Note: every value here is a machine-learned estimate of the named method's result; none was calculated or measured. Some random noise has been added.

Within surrogate r2SCAN, the best-site segregation energy (interface minus semiconductor interior) for the Al-on-Si substitution at the Si(110) face beneath a layer of Ti (remark: an idealized interface) comes to -1.5 eV.
Q: What is the surrogate r2SCAN interfacial work of separation (both surfaces relaxed, impurity retained by the one that binds it more strongly) for a film of W(110) on molybdenum disilicide-type WSi2(101) with 8.6 atoms of Cl per square nanometre at the interface (remark: not checked against measurements)? A: about 0.0 J/m².
With the surrogate r2SCAN functional, the segregation energy (dopant energy at the best interface site minus that inside the semiconductor) for the B_Si substitutional defect at the interface of Si(001) with an overlayer of amorphous Sc0.9Hf0.1O1.55 (remark: an idealized interface; a learned potential made the glass) works out to -0.43 eV.
Going by surrogate HSE06, the neutral-pair binding energy for a defect pair in zinc-blende GaSb with the Fe interstitial next to a vacancy left by a missing Sb atom should be 2.22 eV.
Surrogate r2SCAN+rVV10 | a film of Cu(111) on N-ended TaN(0001) (tungsten carbide structure) with 9.6 Cl atoms per square nanometre at the interface (remark: this method has passed no lab check, and failed one on pairs that react) | interfacial work of separation | about 0.31 J/m2
Result for an interstitial Na atom at the boundary between Si(001) and a film of Lu (remark: an idealized interface), surrogate r2SCAN level, dopant segregation energy: -1.49 eV.
According to surrogate r2SCAN, the solute segregation energy (energy with the dopant at its preferred interface site less that with it in the semiconductor) for an interstitial Mn atom at the buried interface of WSi2 (MoSi2 type)-covered Ge(110) (remark: an idealized interface) equals -2.85 eV.
We report the surrogate r2SCAN minimum segregation energy (interface minus semiconductor interior, at the most favourable site) for a single Be atom replacing Si located at the Si(110)/Zr5Ge3 boundary (remark: an idealized interface) as -2.12 eV.
Property: pairing energy (isolated neutral defects minus neutral pair, positive if bound); system: Ni on the Si sublattice and the Re-on-Si substitution in adjacent positions in the silicon lattice; surrogate HSE06 value: about 1.0 eV.
The capture energy (drop in energy on adding one neutral interstitial to the neutral cluster) that surrogate HSE06 assigns to the complex formed when Zn at an interstitial site joins the dopant-decorated vacancy Al3V in Si (Fd-3m) is 2.7 eV.
Surrogate r2SCAN+rVV10 relaxed work of separation for a film of Cu3Au(111) on Ni2Si(101) (Co2Si structure) with an amount of Ti equivalent to 0.81 ML at the interface (remark: this method has passed no lab check, and failed one on pairs that react): 3.7 J/m².
Method: surrogate r2SCAN+rVV10; property: impurity-modified work of separation; structure: the Cu(111)/MoSi-ended A15-type Mo3Si(001) junction incorporating Cl at 0.24 monolayer coverage (remark: this method has passed no lab check, and failed one on pairs that react); value: 0.4 J/m2.
